* Ga0.1875Al0.8125As–Ga0.375In0.625P heterointerface on a (001) GaAs substrate: ML-HSE06 + SOC (remark: this method failed a lab check) electron barrier from the first layer into the second -0.20 eV
* cubic MgMnY4Se8 [F-43m, No. 216]: ML-r²SCAN and HSE06 static permittivity 11.8